These calculated values have been blurred a little, so none is exact.

Result for a C substitutional on O adjacent to a Hf substitutional on Al in sapphire (aluminum oxide) (remark: C_O–Hf_Al(-3) has rearranged away from the named sites; the host may rearrange around C_O–Hf_Al(-3)), approximate HSE06 hybrid DFT level, metastable transition level above valence band (-2/-3): 7.8 eV.
Going by approximate HSE06 hybrid DFT, the metastable transition level above valence band (+2/+1) for a N substitutional on O adjacent to a Ta substitutional on Hf in monoclinic HZO (Pc, chemically ordered alloy) should be about 1.2 eV.
The entry for a Nb substitutional on Hf adjacent to a S substitutional on O in baddeleyite-type hafnia (remark: a level of Nb_Hf–S_O may be missing) records the approximate r2SCAN meta-GGA metastable transition level above valence band (+4/+3) as 0.43 eV.
The short answer is that the approximate r2SCAN meta-GGA metastable transition level above valence band (-1/-2) for P on Si's site next to Y on Zr's site in ZrSiO4 (I41/amd) is 4.48 eV.
The approximate r2SCAN meta-GGA number for the metastable transition level above valence band (+2/+1) of a B substitutional on Ga adjacent to a native Ga interstitial in wurtzite gallium nitride (P63mc) is 0.59 eV.
Method: approximate r2SCAN meta-GGA; property: metastable transition level above valence band (+2/+1); structure: a C substitutional on O adjacent to a Si substitutional on Hf in monoclinic hafnia; value: about 1.97 eV.
For interstitial H in zinc-blende CdTe (F-43m), the metastable transition level above valence band (0/-1) at the approximate r2SCAN meta-GGA level of theory is about 0.6 eV.
At the approximate r2SCAN meta-GGA level, the metastable transition level above valence band (+3/+2) for a Ga substitutional on Zn adjacent to an O vacancy in wurtzite zinc oxide is about 0.65 eV.
For the metastable transition level above valence band (+3/+2) for an O substitutional on C adjacent to an O substitutional on C in 4H-silicon carbide, the approximate HSE06 hybrid DFT value is 0.29 eV.
